Approximate values from a learned model for real and hypothetical materials (not first-principles results).

- amorphous Si21Se51S28: ML-r²SCAN+D3 (remark: a learned potential made the glass) energy of formation (E_form) -0.29 eV per atom
- amorphous Ni-Fe-B alloy (27 at.% Fe and 21 at.% B, balance Ni): ML-r²SCAN (remark: a learned potential made the glass) density 8.00 g cm⁻³
- rhenium (0001)–carbon (111) (diamond structure) interface: ML-r²SCAN+rVV10 (remark: this method failed a lab check) ideal work of separation 2.63 J m⁻²
- tetragonal molybdenum disilicide (001)/tetragonal calcium molybdate (101) interface: ML-r²SCAN+rVV10 with HSE06 band edges (remark: this method failed a lab check) Schottky barrier to the conduction band 0.67 eV